Surrogate-model predictions

Formula  Functional  Remark  Work of separation [J/m²]
C15 YNi2 (100) deposited on fcc Al (111)  ML-estimated r2SCAN+rVV10  -  3.38
rhombohedral Bi2GeTe4 (0001) deposited on cubic BeSe (111)A  ML-estimated r2SCAN+rVV10  -  0.3
cubic MgSe (100) deposited on trigonal BaMg2As2 (0001)  ML-estimated r2SCAN+rVV10  -  0.71
orthorhombic PtSi (011) deposited on tetragonal Sn (110)  ML-estimated r2SCAN+rVV10  -  1.54
rock-salt GdSb (100) deposited on tetragonal CsAgO (110)  ML-estimated r2SCAN+rVV10  this method failed a lab check: work of separation  0.91
hexagonal Ti (0001) deposited on B2 TbMg (100)  ML-estimated r2SCAN+rVV10  -  2.86
hexagonal WC (11-20) deposited on rhombohedral CaCO3 (21-34)  ML-estimated r2SCAN+rVV10  this method failed a lab check: work of separation  0.99
tetragonal CuAu (001) deposited on tetragonal ZnF2 (101)  ML-estimated r2SCAN+rVV10  this method failed a lab check: work of separation  1
interface between Ca (001) and TiSi (210) (FeB structure)  ML-estimated r2SCAN+rVV10  this method has passed no lab check, and failed one on pairs that react  1.78
cubic SiGe (110) deposited on rhombohedral CuInO2 (11-20)  ML-estimated r2SCAN+rVV10  -  2.08
cubic Laves phase PrPt2 (100) deposited on cubic ZrC (100)  ML-estimated r2SCAN+rVV10  -  2.47
Ibam Ti6Ge5(011) on Fm-3m PtIn2(111)  ML-estimated r2SCAN+rVV10  -  2.19
body-centered tetragonal In (001) deposited on orthorhombic Ni2Ge (100)  ML-estimated r2SCAN+rVV10  -  2.04
tetragonal Nb5Ge3 (110) deposited on trigonal MgBe2N2 (0001)  ML-estimated r2SCAN+rVV10  this method failed a lab check: work of separation  2.11
P6/mmm LaCu2(10-10) on R-3m NaRhO2(10-14)  ML-estimated r2SCAN+rVV10  this method failed a lab check: work of separation  2.6
hexagonal MnAs (10-10) deposited on monoclinic NbSe3 (10-1)  ML-estimated r2SCAN+rVV10  -  0.45
cubic ZnGa2O4 (100) deposited on 2H-AgAlO2 (10-10)  ML-estimated r2SCAN+rVV10  -  0.96
hexagonal YCu5 (11-21) deposited on hexagonal MoC (10-10)  ML-estimated r2SCAN+rVV10  -  3.97
fcc Rh (100) deposited on α-Pt2Si (100)  ML-estimated r2SCAN+rVV10  -  3.98
rutile RuO2 (100) deposited on rhombohedral TlBiTe2 (0001)  ML-estimated r2SCAN+rVV10  this method failed a lab check: work of separation  0.75
monoclinic Al2O3 (100) deposited on orthorhombic SrHfO3 (010)  ML-estimated r2SCAN+rVV10  -  2.14
hexagonal Zr (10-10) deposited on hexagonal Ta4AlC3 (0001)  ML-estimated r2SCAN+rVV10  -  4.29
cubic Sr3SnO (100) deposited on α-B6O (01-12)  ML-estimated r2SCAN+rVV10  this method failed a lab check: work of separation  2.43
Hf(0001) on N-ended Ti3AlN(111) (antiperovskite structure)  ML-estimated r2SCAN+rVV10  this method has passed no lab check, and failed one on pairs that react  4.19
cubic GaN (110) deposited on monoclinic SrAl4O7 (001)  ML-estimated r2SCAN+rVV10  -  1.44
P63/mmc Cr2AlC(0001) on Fm-3m Ca(100)  ML-estimated r2SCAN+rVV10  -  2.26
trigonal Ni2In3 (01-11) deposited on monoclinic Cu2GeSe3 (010)  ML-estimated r2SCAN+rVV10  this method failed a lab check: work of separation  1.2
interface between Ca (111) and SiO2 (101) (α-cristobalite structure)  ML-estimated r2SCAN+rVV10  this method failed a lab check: a work of adhesion's change between two substrates  0.76
P63/mmc Tc(0001) on Fm-3m Li3Sb(111)  ML-estimated r2SCAN+rVV10  this method failed a lab check: work of separation  1.61
P-AuBr (001) deposited on tetragonal PdSe (001)  ML-estimated r2SCAN+rVV10  -  0.44
rhombohedral BaNiF6 (11-20) deposited on orthorhombic K2PtS2 (011)  ML-estimated r2SCAN+rVV10  -  1.01
P-6m2 WC(11-20) on I4/mmm NbGa3(001)  ML-estimated r2SCAN+rVV10  -  3.75